Surrogate-model predictions

With ML-estimated r2SCAN+rVV10, we obtain for hexagonal Ta4AlC3(0001)/tetragonal YSi2(103) a work of separation W_sep of 3.7 J/m2.

With ML-estimated r2SCAN+rVV10, we obtain for cubic Nb3Au(110)/cubic Pt(111) a work of separation W_sep of 5.7 J/m2.

Calculations on orthorhombic BiTi8O7(010)/orthorhombic CuSe2(001) with ML-estimated r2SCAN+rVV10 yield a work of separation W_sep of 1.5 J/m2.

With ML-estimated r2SCAN+rVV10, we obtain for tetragonal Nb4N5(100)/rhombohedral Bi2Se3(0001) (remark: this method failed a lab check: work of separation) a work of separation W_sep of 1.2 J/m2.

Calculations on orthorhombic BaPdS2(110)/tetragonal CuGaSe2(101) with ML-estimated r2SCAN+rVV10 yield a work of separation W_sep of 0.6 J/m2.

Calculations on monoclinic MoO2(10-1)/cubic Ge(110) with ML-estimated r2SCAN+rVV10 (remark: this method failed a lab check: work of separation) yield a work of separation W_sep of 1.2 J/m2.

With ML-estimated r2SCAN+rVV10, we obtain for cubic Pd3Sn(111)/SiO2(101) (P4_12_12) (remark: this method failed a lab check: work of separation) a work of separation W_sep of 1.9 J/m2.

Calculations on R-3m Bi(0001) on R3m InSe(0001) with ML-estimated r2SCAN+rVV10 (remark: this method failed a lab check: work of separation) yield a work of separation W_sep of 0.3 J/m2.

With ML-estimated r2SCAN+rVV10, we obtain for cubic RbI(100)/rhombohedral LaAlO3(10-14) a work of separation W_sep of 0.4 J/m2.

With ML-estimated r2SCAN+rVV10, we obtain for R32 Ni3S2(01-12) on Pnma Cr3C2(101) a work of separation W_sep of 3.4 J/m2.

With ML-estimated r2SCAN+rVV10, we obtain for rhombohedral NiS(11-20)/cubic AgBr(100) (remark: this method failed a lab check: work of separation) a work of separation W_sep of 0.6 J/m2.

With ML-estimated r2SCAN+rVV10, we obtain for Ir(001) bonded to zircon-type YVO4(110) (remark: this method failed a lab check: a work of adhesion's change between two substrates) a work of separation W_sep of 1.3 J/m2.

With ML-estimated r2SCAN+rVV10, we obtain for rhombohedral PdCoO2(01-15)/cubic NdHg(111) a work of separation W_sep of 3.4 J/m2.

With ML-estimated r2SCAN+rVV10, we obtain for Im-3m Mo(110) on P42/mnm MnF2(100) (remark: this method failed a lab check: work of separation) a work of separation W_sep of 1.6 J/m2.

Calculations on F-43m NiMnSb(100) on I4/mmm NbGa3(001) with ML-estimated r2SCAN+rVV10 yield a work of separation W_sep of 2.9 J/m2.

Calculations on cubic NbO(100)/hexagonal Pt2B(0001) with ML-estimated r2SCAN+rVV10 yield a work of separation W_sep of 4.2 J/m2.

Calculations on Zn(0001) bonded to C49-type HfSi2(101) with ML-estimated r2SCAN+rVV10 (remark: this method has passed no lab check, and failed one on pairs that react) yield a work of separation W_sep of 1.8 J/m2.

Calculations on monoclinic Ba2TiO4(10-1)/orthorhombic LaGaO3(100) with ML-estimated r2SCAN+rVV10 yield a work of separation W_sep of 1.6 J/m2.

Calculations on I4/m Nb5Se4(110) on I4/mcm Ta5Si3(211) with ML-estimated r2SCAN+rVV10 yield a work of separation W_sep of 2.1 J/m2.

Calculations on Mg(0001) on In2O3(0001) (corundum structure) with ML-estimated r2SCAN+rVV10 (remark: this method failed a lab check: a work of adhesion's change between two substrates) yield a work of separation W_sep of 2.1 J/m2.

With ML-estimated r2SCAN+rVV10, we obtain for Ir(111) bonded to B-type pentoxide-type Ta2O5(100) (remark: this method failed a lab check: a work of adhesion's change between two substrates) a work of separation W_sep of 1.1 J/m2.

With ML-estimated r2SCAN+rVV10, we obtain for P63/mmc Ta4AlC3(0001) on R-3c Al2O3(0001) (remark: this method failed a lab check: work of separation) a work of separation W_sep of 1.4 J/m2.

With ML-estimated r2SCAN+rVV10, we obtain for cubic Li2Te(111)/tetragonal TlSe(100) a work of separation W_sep of 0.3 J/m2.

With ML-estimated r2SCAN+rVV10, we obtain for cubic NbRh3(110)/orthorhombic Sr2GeSe4(100) (remark: this method failed a lab check: work of separation) a work of separation W_sep of 1.6 J/m2.